{"compound": "cubic PtY3C", "space_group": "Pm-3m", "method": "ML-r2SCAN+rVV10", "crystal binding energy relative to isolated atoms [eV atom⁻¹]": 6.06}
{"compound": "Mg2PI", "space_group": "R3m", "method": "ML-r2SCAN+rVV10", "crystal binding energy relative to isolated atoms [eV atom⁻¹]": 3.02}
{"compound": "rhombohedral TaHf3C4", "space_group": "R-3m", "method": "ML-r2SCAN meta-GGA", "crystal binding energy relative to isolated atoms [eV atom⁻¹]": 7.95}
{"compound": "orthorhombic BiGaLa4N", "space_group": "Cmcm", "method": "ML-r2SCAN+rVV10", "crystal binding energy relative to isolated atoms [eV atom⁻¹]": 4.92}
{"compound": "orthorhombic Zn2Mo5", "space_group": "Cccm", "method": "ML-r2SCAN meta-GGA", "crystal binding energy relative to isolated atoms [eV atom⁻¹]": 4.42}
{"compound": "Sc6Si2Bi", "space_group": "Immm", "method": "ML-r2SCAN meta-GGA", "crystal binding energy relative to isolated atoms [eV atom⁻¹]": 4.59}
{"compound": "Rh2SeOBr2", "space_group": "Cm", "method": "ML-r2SCAN+rVV10", "crystal binding energy relative to isolated atoms [eV atom⁻¹]": 3.98}
{"compound": "cubic Pt6Zn6Ca4Li", "space_group": "Im-3m", "method": "ML-r2SCAN meta-GGA", "crystal binding energy relative to isolated atoms [eV atom⁻¹]": 3.84}
{"compound": "rhombohedral WSc3N4", "space_group": "R-3m", "method": "ML-r2SCAN meta-GGA", "crystal binding energy relative to isolated atoms [eV atom⁻¹]": 6.65}
{"compound": "tetragonal BiSn9Ti18Sr2Sb3", "space_group": "I4/mcm", "method": "ML-r2SCAN meta-GGA", "crystal binding energy relative to isolated atoms [eV atom⁻¹]": 4.37}
{"compound": "tetragonal Au4Pt3Pd4NiSr24", "space_group": "P4mm", "method": "ML-r2SCAN meta-GGA", "crystal binding energy relative to isolated atoms [eV atom⁻¹]": 3.15}
{"compound": "hexagonal Zr4AlC2Tl", "space_group": "P-6m2", "method": "ML-r2SCAN meta-GGA", "crystal binding energy relative to isolated atoms [eV atom⁻¹]": 6.20}